These calculated values have been blurred a little, so none is exact

Q: What does approximate HSE06 give for the 1NN complex of O substituting for N with one H atom in an interstitial position in sinoite (Si2N2O) (remark: the host may rearrange around O_N–H_i(-2))?
A: The binding energy associated with O_N(-1) + H_i(-1) → O_N–H_i(-2) is 0.49 eV.

Task: estimate the approximate HSE06 result for the first-neighbour pair formed by the Zr_Hf substitutional defect and C occupying one O site in monoclinic HfO2.
Answer: binding energy for C_O(-2) + Zr_Hf(0) → C_O–Zr_Hf(-2) -0.19 eV

Q: What does approximate HSE06 give for substitutional C on the Si sublattice paired with a N_i interstitial in 4H-SiC (remark: C_Si–N_i(+1) can rearrange into a lower defect; the host may rearrange around C_Si–N_i(+1); C_Si–N_i can rearrange into a lower defect; N_i can rearrange into a lower defect)?
A: The binding energy (positive if they attract) (C_Si(0) + N_i(+1) → C_Si–N_i(+1)) is 2.45 eV.

Q: What does approximate HSE06 give for the first-neighbour pair formed by the Ti_Mg substitutional defect and Ga occupying one Mg site in rock-salt MgO?
A: The pair binding energy at total charge -1 is 0.08 eV.

Q: What does approximate HSE06 give for a Co interstitial beside C in place of one Si atom in Si-I?
A: The ε(+1/0) above the valence band maximum is 1.13 eV.

Task: estimate the approximate HSE06 result for the nearest-neighbour pair of the C_N substitutional defect and the Mg-on-Si substitution in β-Si3N4 (remark: C_N–Mg_Si can rearrange into a lower defect).
Answer: binding energy associated with C_N(+1) + Mg_Si(-1) → C_N–Mg_Si(0) 0.74 eV

Task: estimate the approximate HSE06 result for the La_Al-Mg_Al complex in alpha-Al2O3 (R-3c) (remark: the host may rearrange around La_Al–Mg_Al(+1)).
Answer: +1/0 transition level relative to the CBM (downward) 7.3 eV

Q: What does approximate HSE06 give for a nearest-neighbor pair of Mg on the Hf site and La replacing a Zr atom in Hf0.5Zr0.5O2 in hafnia's polar orthorhombic form, with Hf and Zr in alternate (001) planes (remark: the host may rearrange around La_Zr–Mg_Hf(0); the host may rearrange around Mg_Hf(+1); a lower state of Mg_Hf(+1) may be missing)?
A: The binding energy associated with La_Zr(-1) + Mg_Hf(+1) → La_Zr–Mg_Hf(0) is 1.18 eV.

Q: What does approximate HSE06 give for a Cl_O substitution paired with substitutional N on the O sublattice in monoclinic ZrO2 (remark: the host may rearrange around Cl_O–N_O(+2))?
A: The energy of the +2/0 transition below the conduction band bottom is 3.4 eV.

Q: What does approximate HSE06 give for lithium substituting for gallium in β-Ga2O3?
A: The energy of the +1/0 transition above the valence band top is 0.89 eV.

Q: What does approximate HSE06 give for Al on Ga's site next to F on N's site in wurtzite GaN?
A: The transition level below conduction band (+2/0) is 0.06 eV.